{"formula": "Cd(0001) on scheelite-structured HfGeO₄(001)", "xc": "ML-r2SCAN+rVV10", "remark": "this method failed a lab check", "work of separation [J/m²]": 0.45}
{"formula": "Pb(111) on anti-CdI2-structured Nb₂C(01−11)", "xc": "ML-r2SCAN+rVV10", "remark": "this method failed a lab check", "work of separation [J/m²]": 1.91}